Estimated by a model fitted to DFT

Crystal; Symmetry; Case; Theory; Result
baddeleyite-type hafnium(IV) oxide; -; Al–Ni complex (Al_Hf–Ni_i); ML-HSE06; association energy (Al_Hf[-1] + Ni_i[+1] → (Al_Hf-Ni_i)[0], energy released on pairing) 1.17 eV
hafnium zirconate; Pc; N–Sb complex (N_O–Sb_Hf), atomically ordered alloy; estimated HSE06; association energy (neutral defects, energy released on pairing) 3.1 eV